Read every value below as a machine-learned estimate of what the stated method would give, not as a calculation or measurement. Some random noise has been added.

What does surrogate r2SCAN+rVV10 give for the work of separation (relaxed separated slabs minus the joined interface, per unit area, with the impurity on its preferred side) of Ag(001)/olivine-type BeAl2O4(100) with Cl at 2.1 atoms per nm² between film and substrate (remark: this method failed a lab check: a work of adhesion's change between two substrates)? about 1.0 J/m².
For a film of Cr(110) on fluorite-type SrF2(111) with 0.39 ML of F at the interface (remark: not checked against measurements), the surrogate r2SCAN relaxed work of separation is about 0.34 J/m².
The surrogate r2SCAN+rVV10 result for the interfacial work of separation of Nb(110) on TiO2-ended BaTiO3(001) (cubic perovskite structure) with 0.58 ML of F where the two meet (remark: this method failed a lab check: a work of adhesion's change between two substrates) is 1.53 J/m².
Density functional theory with surrogate r2SCAN puts the work of separation after relaxation for Ni(111) bonded to Y2SiO5(-111) (X2 oxyorthosilicate structure) with Cl at a dose of 5.3e14 cm^-2 in between (remark: not checked against measurements) at 0.1 J/m2.
If surrogate r2SCAN+rVV10 is used for CuAu(101) on SnO2(101) (rutile structure) with O impurities at 8.8e14 cm⁻² where the two meet (remark: this method failed a lab check: a work of adhesion's change between two substrates), the resulting interfacial work of separation is 1.33 J/m².
Within surrogate r2SCAN, the film-substrate work of separation (including relaxation, with the impurity remaining on the surface where it is more stable) for Ti(0001) deposited over an amount of C equivalent to 0.43 ML on Ga-ended Ti2GaC(0001) (211 MAX structure) (remark: not checked against measurements) comes to 3.77 J/m².
Question: For the Rh(001)/ZrSiO4(101) (zircon structure) boundary decorated with 12.7 atoms of Ti per square nanometre (remark: this method failed a lab check: a work of adhesion's change between two substrates), what is the relaxed adhesion energy (work per area to split the interface, minimized over which surface keeps the impurity) in surrogate r2SCAN+rVV10? Answer: 2.7 J/m2.
For reference, the surrogate r2SCAN+rVV10 relaxed separation work (lower of the values for leaving the impurity on the film or on the substrate) for the Os(0001)/B-ended aluminium diboride-type NbB2(0001) stack with C at 1/3 monolayer coverage between the layers (remark: this method has passed no lab check, and failed one on pairs that react) is 3.07 J/m².
Next is the W(110)/B-ended HfB2(0001) (aluminium diboride structure) boundary decorated with a sheet density of 3.5e14 N atoms per cm² (remark: this method has passed no lab check, and failed one on pairs that react), where surrogate r2SCAN+rVV10 puts the relaxed work of separation at 4.2 J/m2.
In the surrogate r2SCAN+rVV10 description of a layer of W(110) on a substrate of Hf-ended SrHfO3(101) (orthorhombic perovskite structure) with H at a dose of 7.5e14 cm^-2 sandwiched between them (remark: this method failed a lab check: a work of adhesion's change between two substrates), the relaxed adhesion energy (work per area to split the interface, minimized over which surface keeps the impurity) is 1.5 J/m2.
